These calculated values have been blurred a little, so none is exact

Task: estimate the approximate HSE06 result for a single B atom replacing C with the B-on-C substitution as its nearest neighbour in 4H-SiC [P63mc].
Answer: binding energy (positive if they attract) (between neutral defects) 0.45 eV

Task: estimate the approximate HSE06 result for Si on Al's site next to a vacancy of Al in theta-Al2O3 [C2/m] (remark: the host may rearrange around Si_Al–v_Al(+2); the host may rearrange around v_Al(+1)).
Answer: stabilization energy of the pair in Si_Al(+1) + v_Al(+1) → Si_Al–v_Al(+2) -0.89 eV

Task: estimate the approximate HSE06 result for La at a site normally held by Ca in the first coordination shell of O substituting for F in alpha-CaF2.
Answer: binding energy (Fermi level at mid-gap) 1.55 eV

Task: estimate the approximate HSE06 result for substitutional Na on the Zn site with the Ag_Zn substitutional defect as its nearest neighbour in wurtzite ZnO (remark: a level of Na_Zn may be missing).
Answer: fixed-charge binding energy (q = -2) -0.97 eV

Q: What does approximate HSE06 give for cadmium on the indium site paired with zinc at an indium site in zinc-blende InP (remark: the host may rearrange around Cd_In–Zn_In(0))?
A: The binding energy with the Fermi level at the valence band's top is -0.07 eV.

Task: estimate the approximate HSE06 result for the Cl_O-S_O complex in β-Ga2O3.
Answer: binding energy, neutral complex from neutral partners -0.32 eV

Q: What does approximate HSE06 give for a complex of As substituting for Si and the V_Ge defect at nearest-neighbour separation in SiGe, ordered as zinc blende (the real alloy is random) (remark: As_Si–v_Ge(0) can rearrange into a lower defect; v_Ge(-1) can rearrange into a lower defect)?
A: The binding energy (positive if they attract) (As_Si(+1) + v_Ge(-1) → As_Si–v_Ge(0)) is 1.26 eV.

Q: What does approximate HSE06 give for the first-neighbour pair formed by the N_Se substitutional defect and substitutional N on the Se site in cubic ZnSe?
A: The neutral-state association energy is -0.2 eV.

Q: What does approximate HSE06 give for the 1NN complex of a single Sb atom replacing Si with an extra Si atom between lattice sites in diamond cubic Si [Fd-3m] (remark: Sb_Si–Si_i(+1) is lower with its parts further apart)?
A: The binding energy (positive if they attract) (Sb_Si(+1) + Si_i(0) → Sb_Si–Si_i(+1)) is -0.39 eV.

Q: What does approximate HSE06 give for Mn occupying one Ga site in the first coordination shell of the Cd_Ga substitutional defect in wurtzite GaN?
A: The charge-neutral pair binding energy is 1.37 eV.

Task: estimate the approximate HSE06 result for P in place of one Ge atom beside F in place of one O atom in alpha-quartz GeO2 (remark: F_O–P_Ge(0) has rearranged away from the named sites; the host may rearrange around P_Ge(-1)).
Answer: binding energy (Fermi level at the conduction band's bottom) 0.11 eV

Task: estimate the approximate HSE06 result for C on the O site next to La in place of one Hf atom in monoclinic HfO2 [P21/c].
Answer: fixed-charge binding energy (q = -2) 0.41 eV

Task: estimate the approximate HSE06 result for La substituting for Zr paired with a N_O substitution in HfZrO4 [Pc] (an ordered alloy).
Answer: binding energy of the neutral pair 1.45 eV

Q: What does approximate HSE06 give for the nearest-neighbour configuration of a single C vacancy and Ge on the C sublattice in diamond?
A: The binding energy (positive if they attract) (Fermi level at mid-gap) is 5.84 eV.

Q: What does approximate HSE06 give for Sc on the Al sublattice adjacent to the Ge-on-Al substitution in wurtzite AlN [P63mc]?
A: The binding energy for all-neutral constituents is 0.27 eV.

Task: estimate the approximate HSE06 result for the Al_Ti-La_Sr complex in tetragonal SrTiO3 (remark: sensitive to the host's soft mode; the perfect host can distort, which the reference lacks).
Answer: neutral-state association energy 2.51 eV